Estimated by a model fitted to DFT

polar orthorhombic HfO2 (Pca21), nearest-neighbour pair of Si at a site normally held by O and the S_O substitutional defect by ML-predicted HSE06 -> equilibrium binding energy at the host's own trapped hole's level -4.57 eV
α-quartz SiO2, Cu interstitial paired with an O_i interstitial by surrogate HSE06 -> neutral complex dissociation energy 4.77 eV